| crystal | symmetry | theory | resistivity–mean free path product along the best axis [×10⁻¹⁶ Ω m²] |
|---|---|---|---|
| Ca2AgGeSi2 | Fmmm, No. 69 | ML-DFT (r2SCAN) | 50 |
| Y12CuAgRh10 | Immm, No. 71 | ML-DFT (r2SCAN) | 15 |
| MgIr6Al5 | Immm, No. 71 | ML-DFT (r2SCAN) | 21 |
| Sc2Pd9Bi | P4/mmm, No. 123 | ML-DFT (r2SCAN) | 24 |
| CaAg3In2 | P63/mmc, No. 194 | ML-DFT (r2SCAN) | 13 |
| Zr6HfN5 | C2/m, No. 12 | ML-DFT (r2SCAN) | 13 |
| Ni2InP | Pbcm, No. 57 | ML-DFT (r2SCAN) | 11 |
| Fe9Ge6W5Au5 | C222, No. 21 | ML-DFT (r2SCAN) | 22 |
| Ti4CrAu3 | P4/mmm, No. 123 | ML-DFT (r2SCAN) | 10 |
| YPd2P2 | P4/nmm, No. 129 | ML-DFT (r2SCAN) | 17 |
| Ag2NiRhF8 | P2/m | ML-r2SCAN+U | 60 |
| Mg2CuSi2 | C2/m | ML-DFT (r2SCAN) | 14 |
| ScBa2Sn9 | P6/mmm, No. 191 | ML-DFT (r2SCAN) | 13 |
| Mg3IrPd2Al3 | P-62m, No. 189 | ML-DFT (r2SCAN) | 13 |
| Mg3NiSn2MoPt9 | P4/mmm, No. 123 | ML-DFT (r2SCAN) | 17 |
| La2ZrPd9 | R-3m, No. 166 | ML-DFT (r2SCAN) | 24 |
| La2AgSn | P21/m, No. 11 | ML-DFT (r2SCAN) | 31 |
| Ca3Zn2Si3Ge4Au3 | Pm, No. 6 | ML-DFT (r2SCAN) | 18 |
| Ni10GaAl6 | P-31m | ML-DFT (r2SCAN) | 9 |
| InCuPt2 | R-3m | ML-r2SCAN+U | 8 |
| Sc6Ti20Ga15Cu11Sn14 | Pmc21 | ML-DFT (r2SCAN) | 21 |
| Zr5Ru6Pt | Immm, No. 71 | ML-DFT (r2SCAN) | 18 |
| CaScAl2Sb2 | P-6, No. 174 | ML-DFT (r2SCAN) | 20 |
| Ni4CaAs | C2/m, No. 12 | ML-DFT (r2SCAN) | 11 |